Approximate values from a learned model (not calculations).

| Formula | Functional | Remark | Electron barrier [eV] |
|---|---|---|---|
| CoSi contact to CdSe (0001) | ML-r2SCAN with HSE06 band edges | this method failed a lab check | -0.15 |